1. monoclinic TiZr15Lu16O56 (Cm): ML-HSE06 estimated E_gap 5.49 eV
2. amorphous Fe41Co39Zr20 (at.%): ML-r2SCAN (remark: a learned potential made the glass; the modulus is about 15% above a fully relaxed glass's) Young's modulus 130 GPa